Estimated by a model fitted to DFT

* 4H-SiC, nearest-neighbour configuration of one Pt atom in place of a host Si atom and N occupying one C site: estimated HSE06 pair binding energy (N_C(+1) + Pt_Si(-2) → N_C–Pt_Si(-1)) 1.87 eV
* β-Ga2O3, P substituting for Ga adjacent to substitutional P on the O site: ML-estimated HSE06 (remark: shallow levels aren't counted) +5/+3 level, VBM-referenced 1.39 eV
* wurtzite GaN, Te_N-Zn_Ga complex: ML-estimated HSE06 (remark: shallow levels aren't counted) energy of the +2/+1 transition below the conduction band bottom 2.88 eV
* θ-Al2O3, Si on Al's site next to interstitial Na: surrogate HSE06 defect-pair binding energy for Si_Al(+1) + Na_i(+1) → Si_Al–Na_i(+2) -0.45 eV